Crystal; Space group; Functional; Remark; Result
monolayer tungsten diselenide covered by amorphous Y0.6Ta0.4O1.9; -; ML-r2SCAN with hybrid band edges; "a learned potential made the glass; this method failed a lab check"; conduction-band edge of the insulator above that of the semiconductor 1.8 eV
aluminum antimonide/CdSe1−xTex (x = 0.3125) interface on a (001) ZnTe substrate; -; ML-HSE06 with spin–orbit coupling; this method failed a lab check; conduction-band edge of the second layer above that of the first layer -1.1 eV
ZrMnPb9Se9S3; Ibca; ML-r2SCAN+rVV10; -; shear modulus 29 GPa
film of Y5Si3(0001) on AgLaOS(102); -; ML-r2SCAN+rVV10 with HSE06 band edges; this method failed a lab check; n-SBH 0.3 eV
amorphous Se51Mg31Ta18 oxide; -; ML-r2SCAN; a learned potential made the glass; predicted gap with tail states 3.3 eV
film of lanthanum monoselenide (100) on monoclinic hafnium oxide (11-1); -; ML-r2SCAN+rVV10 with HSE06 band edges; this method failed a lab check; n-SBH 0.7 eV
amorphous Y51Si46Ta3 oxide; -; an ML model of a learned potential; -; mass density 4.1 g/cm^3
tin disulfide (0001)/rhodium(III) oxide (001); -; ML-r2SCAN+rVV10 with HSE06 band edges; -; valence-band edge of the film above that of the substrate -0.4 eV